Estimated by a model fitted to DFT

Compound; Space group; System; Method; Result
bixbyite In2O3; -; Zn on the In site neighboring As on the In site (Zn_{In}–As_{In}); ML-estimated hybrid DFT (HSE06); binding energy of the complex (EF = Ev + Eg/2, positive means attraction) 1.04 eV
diamond cubic Si; Fd-3m; Ga on Si's site next to Ti on Si's site; ML-hybrid DFT (HSE06); binding energy of the complex (neutral defects, positive means attraction) 0.41 eV
theta-Al2O3; C2/m; As on O's site next to Hf on Al's site; ML-estimated hybrid DFT (HSE06); binding energy of the complex ((As_{O}–Hf_{Al}) (q = +2) from As_{O} (q = +1) + Hf_{Al} (q = +1), positive means attraction) -0.39 eV
monoclinic HfO2; -; Si on the Hf site neighboring Sc on the Hf site (Si_{Hf}–Sc_{Hf}); ML-predicted hybrid DFT (HSE06); binding energy of the complex ((Sc_{Hf}–Si_{Hf}) (q = -1) from Sc_{Hf} (q = -1) + Si_{Hf} (q = 0), positive means attraction) 0.25 eV
Ge; -; Li at an interstitial site neighboring Li at an interstitial site (Li_{i}–Li_{i}); surrogate hybrid DFT (HSE06); binding energy of the complex (n-type limit, EF = Ec, positive means attraction) 0 eV
GaN; -; H at an interstitial site neighboring Hf on the Ga site (H_{i}–Hf_{Ga}); ML-predicted hybrid DFT (HSE06); binding energy of the complex (neutral defects, positive means attraction) 1.92 eV
4H-SiC; P63mc; vanadium on the Si site neighboring Se on the Si site; surrogate hybrid DFT (HSE06); binding energy of the complex ((Se_{Si}–vanadium_{Si}) (q = +3) from Se_{Si} (q = +2) + vanadium_{Si} (q = +1), positive means attraction) -0.76 eV
quartz (SiO2); P3221; Cu at an interstitial site neighboring an O-site vacancy (Cu_{i}–V_{O}); estimated hybrid DFT (HSE06); binding energy of the complex ((V_{O}–Cu_{i}) (q = -1) from V_{O} (q = 0) + Cu_{i} (q = -1), positive means attraction) 0.89 eV
monoclinic HfZrO4; Pc; W on the Hf site neighboring Cu on the Hf site (W_{Hf}–Cu_{Hf}), alloy in an ordered configuration; estimated hybrid DFT (HSE06); binding energy of the complex ((Cu_{Hf}–W_{Hf}) (q = -6) from Cu_{Hf} (q = -3) + W_{Hf} (q = -3), positive means attraction) -0.8 eV
m-ZrO2; -; H at an interstitial site neighboring Se on the O site (H_{i}–Se_{O}); estimated hybrid DFT (HSE06); binding energy of the complex ((Se_{O}–H_{i}) (q = +1) from Se_{O} (q = 0) + H_{i} (q = +1), positive means attraction) 0.28 eV
diamond (C); -; Cu at an interstitial site neighboring a substitutional Be atom (Cu_{i}–Be_{C}); ML-predicted hybrid DFT (HSE06); binding energy of the complex ((Be_{C}–Cu_{i}) (q = -1) from Be_{C} (q = -2) + Cu_{i} (q = +1), positive means attraction) 3.87 eV
MgO; Fm-3m; K on Mg's site next to La on Mg's site; ML-hybrid DFT (HSE06); binding energy of the complex (n-type limit, EF = Ec, positive means attraction) 0.38 eV
GaAs; -; Cr at an interstitial site neighboring Mn on the Ga site (Cr_{i}–Mn_{Ga}); ML-predicted hybrid DFT (HSE06); binding energy of the complex (EF = Ev + Eg/2, positive means attraction) 0.92 eV
β-Ga2O3; C2/m; Sn on Ga's site next to interstitial Cl; surrogate hybrid DFT (HSE06); binding energy of the complex ((Sn_{Ga}–Cl_{i}) (q = +2) from Sn_{Ga} (q = +1) + Cl_{i} (q = +1), positive means attraction) -0.5 eV